{"compound": "ZrGeO3", "space_group": "#55", "method": "ML-HSE", "clamped-ion dielectric permittivity ε(∞)": 4.61}
{"compound": "two-layer AlSiS3", "method": "ML-r²SCAN+rVV10", "remark": "this method failed a lab check", "work of separation [J/m²]": 0.246}
{"compound": "Mg2Bi2S5(01-15) slab", "space_group": "#164", "method": "ML-r²SCAN+rVV10", "surface formation energy [J/m²]": 0.50}
{"compound": "TiPd2", "space_group": "#71", "method": "ML-r²SCAN, quasi-harmonic to first order", "αV/3 at 300 K (r2SCAN) [ppm/K]": 11.6}
{"compound": "Cs(OH)F2·H2O(010) slab", "space_group": "#8", "method": "ML-r²SCAN+rVV10", "E_vac − E_VBM [eV]": 6.63}
{"compound": "NbB/CdS(0001) Schottky contact", "method": "ML-r²SCAN", "interface energy [J/m²]": 0.87}
{"compound": "ZrPd6Ga", "space_group": "P4/mmm", "method": "ML-GGA-PBEsol", "electron-phonon resistivity at 300 K [μΩ cm]": 17.4}
{"compound": "a-W0.88Zr0.12O1.26N1.08", "method": "ML-r²SCAN+rVV10", "remark": "a learned potential made the glass", "elastic modulus [GPa]": 104}
{"compound": "Ag2Au2Si", "space_group": "C2/c", "system": "(010) surface", "method": "ML-r²SCAN", "vacuum work function [eV]": 4.68}
{"compound": "F-43m ZnSe(100) grown on Pm-3m RbCaF3(100)", "method": "ML-r²SCAN+rVV10", "remark": "this method failed a lab check", "work of separation [J/m²]": 0.68}
{"compound": "Ba2GaNbO6", "space_group": "Fm-3m", "system": "Al on Nb's site", "method": "ML-r²SCAN with HSE06 band edges", "remark": "further charges may be stable", "transition level ε(0/+1) measured from the VBM [eV]": 0.83}
{"compound": "RaLaAuS3", "space_group": "#63", "method": "ML-r²SCAN+rVV10", "rigidity modulus [GPa]": 24.3}
{"compound": "CdRh electrode on a-HfO2", "method": "ML-r²SCAN", "remark": "a learned potential made the glass", "work of separation with slabs frozen at the interface geometry [J/m²]": 0.85}
{"compound": "Al2TeO6", "space_group": "Pnnm", "system": "(101) surface", "method": "ML-r²SCAN", "meta-GGA (r2SCAN) adsorption energy for *C [eV]": 4.31}
{"compound": "DyErAg2Se4", "space_group": "Cmm2", "system": "Dy-on-Ag antisite, in the growth that favours it most", "method": "ML-r²SCAN with HSE06 band edges", "remark": "further charges may be stable", "ΔHf (EF = E_VBM + Eg/2) [eV]": 2.24}
{"compound": "two-layer CoCl2", "method": "ML-r²SCAN+rVV10", "remark": "this method failed a lab check", "work of separation [J/m²]": 0.207}